Predictions of a model fitted to DFT for materials that may not exist:

crystal, method, remark, W_sep (unrelaxed) [J m⁻²]
crystalline HfTi gate on a-Al2O3, ML-r2SCAN, a learned potential made the glass, 4.25
largely disordered HfPb on amorphous HfSiO4 with 7 O/nm² between them, ML-r2SCAN, a learned potential made the glass, 2.39
crystalline CaN gate on a-Al2O3, ML-r2SCAN, a learned potential made the glass, 2.48
SnSi gate on a-ZrO2, ML-r2SCAN, a learned potential made the glass, 1.14